Learned estimates of DFT results for possibly hypothetical materials (not calculations).

We ran ML-r2SCAN+rVV10 on SnH₃SBr₃ (space group Pmc2₁) and found that its estimated direct gap E_g,dir with spin-orbit coupling included is 1.0 eV.
We ran ML-r2SCAN with spin–orbit coupling on BaTl₂Se₂S₂ (space group Cccm) and found that its spin-splitting coefficient α_VB is 0.000 eV Å.